Within ML-r2SCAN, amorphous Fe₆₇B₉W₁₇Ti₇ alloy (remark: a learned potential made the glass; the modulus is about 15% above a fully relaxed glass's) is found to have a Young's modulus of 159 GPa. Within ML-r2SCAN with HSE06's shift, amorphous Zr40Hf31Si29 oxide (remark: a learned potential made the glass; this method failed a lab check) is found to have an estimated Tauc gap of 5.43 eV.